Estimates from a network trained on simulations for materials that may not exist (not first-principles results)

When Y(0001) on Si3N4(0001) (α-silicon nitride structure) is calculated with ML-r2SCAN+rVV10 (remark: this method failed a lab check), the ideal work of separation (W_sep) is 3.2 J/m^2.
We ran ML-r2SCAN+rVV10 on I4/mmm Sr₄As₂O (001)/Fm3̄m ZrO₂ (110) (remark: this method failed a lab check) and found that its separation work is 1.2 J/m^2.